All results below come from a machine-learned surrogate that estimates what the named method would give; none is a calculation or measurement. Some random noise has been added.

This section concerns substitutional Zn on the Si site at the junction of Re and Si(100) (remark: an idealized interface), whose segregation energy (minimum dopant energy over interface sites minus its energy within the semiconductor) in ML-predicted DFT (r2SCAN) is -2.1 eV.
In the ML-predicted hybrid DFT (HSE06) description of a pair made of the Au interstitial and a vacancy on the Ge sublattice (Au(i)–V(Ge)) in zinc-blende SiGe (an ordered alloy), the association energy (neutral pair from neutral constituents, positive if bound) is about 3.5 eV.
In this work, the work of separation after relaxation for the interface between RuAl(110) and α-MoB-structured MoB(112) containing 3.9 atoms of C per square nanometre (remark: not checked against measurements) at the ML-predicted DFT (r2SCAN) level is about 3.8 J m-2.
Note on the Zn interstitial bound to the In3V complex in Si-I (remark: all defects neutral): stepwise interstitial binding energy with ML-predicted hybrid DFT (HSE06) is 2.5 eV.
The ML-predicted DFT (r2SCAN) number for the interface segregation energy (lowest-energy interface site minus semiconductor bulk site) of the Pd interstitial at the interface that SiGe(110) forms with ErAu (remark: an idealized interface) is -2.4 eV.
The ML-predicted r²SCAN+rVV10 number for the work of separation of a layer of W(110) on a substrate of ζ-Fe2N-structured V2C(111) with F at 3.4 atoms per nm² sandwiched between them (remark: this method has passed no lab check, and failed one on pairs that react) is about 2.74 J m-2.
This section concerns RuAl(110)/rock salt-structured NaCl(110) with 1.4e15 atoms/cm² of O between film and substrate (remark: not checked against measurements), whose relaxed film-substrate work of separation in ML-predicted DFT (r2SCAN) is 0.4 J m-2.
What does ML-predicted hybrid DFT (HSE06) give for the trapping energy (energy released when the neutral cluster binds one more neutral interstitial) of the vacancy-dopant cluster Bi2V in α-Ge after capturing an extra H atom between lattice sites? 2.08 eV.
Method: ML-predicted hybrid DFT (HSE06); property: complex binding energy for neutral pair from neutral constituents (positive if bound); structure: the vacancy–iron complex (Vac(O)–Fe(i)) in sinoite (Si2N2O); value: 3.2 eV.
The ML-predicted r²SCAN+rVV10 value of the relaxed separation work (lower of the values for leaving the impurity on the film or on the substrate) for the Pd(111)/ZrO2(110) (polar orthorhombic hafnia type) interface with Ti at a dose of 1.2e15 cm^-2 (remark: this method failed a lab check: a work of adhesion's change between two substrates) is 2.14 J m-2.
For the ScPd2Ga/Si(100) interface with one Be atom in place of a host Si atom (remark: an idealized interface), ML-predicted DFT (r2SCAN) gives the segregation energy (best interface site versus semiconductor bulk, negative values favour pile-up) as -1.9 eV.
ML-predicted DFT (r2SCAN) predicts the bulk-to-interface segregation energy for the NbCo2Ga (relaxed from COD 1524143)/Si(100) heterointerface hosting the N_Si substitutional defect (remark: an idealized interface) to be about -2.7 eV.
For reference, the ML-predicted DFT (r2SCAN) segregation energy (energy change on moving the dopant from inside the semiconductor to its most stable interface site) for a single Al atom replacing Si at the plane of contact between HfOs (relaxed from COD 1523505) and Si(110) (remark: an idealized interface) is -1.3 eV.
According to ML-predicted r²SCAN+rVV10, the relaxed separation work (lower of the values for leaving the impurity on the film or on the substrate) for the Pd(111)/In2O3(11-20) (corundum type) junction incorporating a sheet density of 1.3e15 B atoms per cm² (remark: this method failed a lab check: a work of adhesion's change between two substrates) equals 2.1 J m-2.
The ML-predicted hybrid DFT (HSE06) binding energy E_b (positive means attraction) for neutral defects for the Co_Ge-Ti_i associate in α-Ge is 2.3 eV.
For FeB-structured HfSi(210) coated with Sn(100), with C at 2.8 atoms per nm² at the boundary (remark: not checked against measurements), the work of separation after relaxation expected from ML-predicted DFT (r2SCAN) is 1.25 J m-2.
Property: relaxed film-substrate work of separation; system: Sb(0001) on rock salt-structured NaCl(001) with Cl at an areal density of 4.8 nm^-2 between them (remark: this method failed a lab check: a work of adhesion's change between two substrates); ML-predicted r²SCAN+rVV10 value: 0.5 J m-2.
The entry for the boron-cobalt pair (B$_{i}$–Co$_{Si}$) in Si records the ML-predicted hybrid DFT (HSE06) E$_{b}$ (positive if bound) for neutral pair from neutral constituents as about 2.5 eV.
